These calculated values have been blurred a little, so none is exact

beta-gallium(III) oxide (space group C2/m), complex formed by an oxygen vacancy and an oxygen vacancy (VO–VO)
functional: approximate DFT-HSE06
complex binding energy (neutral pair from neutral constituents, isolated defects minus complex): 0.35 eV

zinc-blende silicon carbide, complex formed by oxygen substituting for carbon and nitrogen substituting for carbon (OC–NC)
functional: approximate DFT-HSE06
complex binding energy (neutral pair from neutral constituents, isolated defects minus complex): -0.33 eV

hexagonal germania, complex formed by yttrium substituting for germanium and fluorine substituting for oxygen (YGe–FO)
functional: approximate DFT-HSE06
remark: the host may rearrange around F_O–Y_Ge(+2)
double donor level (+2/+1) above E$_{v}$: 0.73 eV

beta-silicon nitride, complex formed by an oxygen interstitial and a silicon-on-nitrogen antisite (O$_\text{i}$–Si$_\text{N}$)
functional: approximate DFT-HSE06
remark: Si_N–O_i(+3) can rearrange into a lower defect; the host may rearrange around Si_N–O_i(+3); Si_N–O_i(+1) can rearrange into a lower defect; the host may rearrange around Si_N–O_i(+1); Si_N–O_i can rearrange into a lower defect
transition level (+3/+1) above E$_{v}$: 0.95 eV

diamond cubic silicon (space group Fd$\bar{3}$m), complex formed by an iron interstitial and a substitutional gallium impurity (Fe$_\text{i}$–Ga$_\text{Si}$)
functional: approximate DFT-HSE06
complex binding energy (neutral pair from neutral constituents, isolated defects minus complex): 1.4 eV

HZO (space group Pc), complex formed by yttrium substituting for zirconium and tungsten substituting for hafnium (YZr–WHf), ordered alloy structure
functional: approximate DFT-HSE06
complex binding energy ((W$_\text{Hf}$-Y$_\text{Zr}$)$^{-2}$ formed from W$_\text{Hf}^{-1}$ + Y$_\text{Zr}^{-1}$, isolated defects minus complex): -0.37 eV

bixbyite yttria, palladium interstitial migration, q = 0
functional: approximate DFT-HSE06
barrier to long-range migration in three dimensions: 0.13 eV

calcium fluoride (space group Fm$\bar{3}$m), complex formed by a fluorine vacancy and oxygen substituting for fluorine (VF–OF)
functional: approximate DFT-HSE06
complex binding energy ((O$_\text{F}$-V$_\text{F}$)$^{-2}$ formed from O$_\text{F}^{-1}$ + V$_\text{F}^{-1}$, isolated defects minus complex): -0.79 eV

molybdenite (molybdenum disulphide) (space group P6$_{3}$/mmc), complex formed by niobium substituting for molybdenum and nitrogen substituting for sulfur (NbMo–NS)
functional: approximate DFT-HSE06
complex binding energy ((N$_\text{S}$-Nb$_\text{Mo}$)$^{-2}$ formed from N$_\text{S}^{-1}$ + Nb$_\text{Mo}^{-1}$, isolated defects minus complex): -0.59 eV

zircon (ZrSiO$_{4}$), complex formed by phosphorus substituting for silicon and lanthanum substituting for zirconium (PSi–LaZr)
functional: approximate DFT-HSE06
remark: some electrons of P_Si(-3) may be the host's own
complex binding energy (Fermi level at the host's own trapped electron's level, isolated defects minus complex): -0.26 eV

zinc-blende gallium(III) phosphide (space group F$\bar{4}$3m), complex formed by a phosphorus vacancy and oxygen substituting for phosphorus (VP–OP)
functional: approximate DFT-HSE06
remark: the host may rearrange around O_P–v_P(+2); the host may rearrange around O_P–v_P(0); O_P–v_P can rearrange into a lower defect
transition level (+2/0) above E$_{v}$: 0.97 eV

cuprite copper(I) oxide, indium interstitial migration, q = +1
functional: approximate DFT-r2SCAN
barrier to long-range migration in three dimensions: 0.32 eV

wurtzite aluminum nitride, complex formed by zirconium substituting for aluminum and magnesium substituting for aluminum (ZrAl–MgAl)
functional: approximate DFT-HSE06
acceptor level (0/-1) above E$_{v}$: 5.16 eV

TaN (space group P-6m2), He migration by the interstitial mechanism, WC-type
functional: approximate DFT-r2SCAN
migration barrier along [0 0 1]: 0.6 eV

corundum aluminum oxide, copper interstitial migration, q = +2, unpaired electrons: 1
functional: approximate DFT-HSE06
barrier to long-range migration in three dimensions: 2.19 eV

wurtzite GaN (space group P63mc), S on N's site next to a vacancy of Ga
functional: approximate DFT-HSE06
remark: S_N–v_Ga can rearrange into a lower defect
complex binding energy ((S$_\text{N}$-V$_\text{Ga}$)$^{+1}$ formed from S$_\text{N}^{+1}$ + V$_\text{Ga}^{0}$, isolated defects minus complex): 1.79 eV

tetragonal zirconium dioxide, vacancy-mediated fluorine diffusion on the oxygen sublattice, q = +1
functional: approximate DFT-r2SCAN
remark: At the highest saddle the closed shell isn't the lowest electronic state
energy barrier for migration within the (0 0 1) plane: 2.08 eV

monoclinic hafnia, complex formed by sulfur substituting for oxygen and calcium substituting for hafnium (SO–CaHf)
functional: approximate DFT-HSE06
remark: the host may rearrange around Ca_Hf–S_O(+6); Ca_Hf–S_O(+6) may not be converged; the host may rearrange around Ca_Hf(0); the host may rearrange around S_O(+6); S_O(+6) may not be converged
complex binding energy ((Ca$_\text{Hf}$-S$_\text{O}$)$^{+6}$ formed from Ca$_\text{Hf}^{0}$ + S$_\text{O}^{+6}$, isolated defects minus complex): 2.23 eV

ZB gallium(III) arsenide, complex formed by silicon substituting for gallium and oxygen substituting for arsenic (SiGa–OAs)
functional: approximate DFT-HSE06
complex binding energy ((O$_\text{As}$-Si$_\text{Ga}$)$^{+2}$ formed from O$_\text{As}^{+1}$ + Si$_\text{Ga}^{+1}$, isolated defects minus complex): 0.26 eV

wurtzite BeO (space group P63mc), F on O's site next to interstitial H
functional: approximate DFT-HSE06
remark: some electrons of F_O–H_i(-4) may be the host's own; F_O–H_i(-4) may not be converged
transition level (-2/-4) above E$_{v}$: 9.64 eV

IGZO (space group P2/m), complex formed by tungsten substituting for indium and a gallium-on-zinc antisite (WIn–GaZn), ordered alloy structure
functional: approximate DFT-HSE06
remark: Ga_Zn–W_In(+4) may not be converged; W_In(+3) may not be converged
complex binding energy (E$_{F}$ at midgap, isolated defects minus complex): -0.66 eV

rutile stannic oxide, vacancy-mediated gallium diffusion on the tin sublattice, q = -5
functional: approximate DFT-r2SCAN
remark: r2SCAN's barrier changed by -0.32 eV from the smaller supercell to the larger, so it may not be converged in the cell's size; The guest and the vacancy have formal charges of one sign, so they may repel, and be kept together only by the definition
migration barrier along [0 0 1]: 2.62 eV

HfSiO4 (space group I41/amd), P on Si's site next to a vacancy of Si
functional: approximate DFT-HSE06
remark: P_Si–v_Si(+1) can rearrange into a lower defect; P_Si–v_Si can rearrange into a lower defect
donor level (+1/0) above E$_{v}$: 2.12 eV

rhombohedral LAO, complex formed by an aluminum vacancy and nitrogen substituting for oxygen (VAl–NO)
functional: approximate DFT-HSE06
complex binding energy ((N$_\text{O}$-V$_\text{Al}$)$^{-3}$ formed from N$_\text{O}^{0}$ + V$_\text{Al}^{-3}$, isolated defects minus complex): 0.07 eV

magnesia (space group Fm$\bar{3}$m), complex formed by a magnesium vacancy and nitrogen substituting for oxygen (VMg–NO)
functional: approximate DFT-HSE06
remark: N_O–v_Mg can rearrange into a lower defect
complex binding energy ((N$_\text{O}$-V$_\text{Mg}$)$^{-1}$ formed from N$_\text{O}^{+1}$ + V$_\text{Mg}^{-2}$, isolated defects minus complex): 1.87 eV

α-quartz SiO2 (space group P3221), Ga on Si's site next to Hf on Si's site
functional: approximate DFT-HSE06
remark: Ga_Si–Hf_Si(0) has rearranged away from the named sites
complex binding energy (neutral pair from neutral constituents, isolated defects minus complex): 0.47 eV

TiO2 (space group I41/amd), As migration by the interstitial mechanism, anatase, charge +5
functional: approximate DFT-r2SCAN
barrier to long-range migration in three dimensions: 1.8 eV

rhombohedral yttrium oxyfluoride, vacancy-mediated iron diffusion on the yttrium sublattice, q = -3, unpaired electrons: 5
functional: approximate DFT-HSE06
energy barrier for migration within the (0 0 1) plane: 2.69 eV

fcc iridium, vacancy-mediated aluminum diffusion on the iridium sublattice
functional: approximate DFT-r2SCAN
barrier to long-range migration in three dimensions: 2.54 eV

orthorhombic yttrium trifluoride, gallium interstitial migration, q = +1
functional: approximate DFT-r2SCAN
migration barrier along [0 1 0]: 0.68 eV

cubic scandia, complex formed by zirconium substituting for scandium and magnesium substituting for scandium (ZrSc–MgSc)
functional: approximate DFT-HSE06
complex binding energy (neutral pair from neutral constituents, isolated defects minus complex): 5.07 eV

GaSb (space group F-43m), Zr migration by the interstitial mechanism, zinc-blende, charge +2, unpaired electrons: 2
functional: approximate DFT-r2SCAN
remark: If the spin changes on the way, to 0 unpaired electrons, the barrier in r2SCAN could be as low as 1.59 eV
barrier to long-range migration in three dimensions: 1.82 eV